# Estimates from a network trained on simulations for possibly hypothetical materials (not simulated directly)

[ML-r2SCAN] Li2O6PbTe [Pnn2]: predicted volume deformation potential of the band gap aV = -3.75 eV
[ML-HSE06] B2Be2CaF2O6Zn [P-3]: electronic polarizability = 11.0 Å³ per formula unit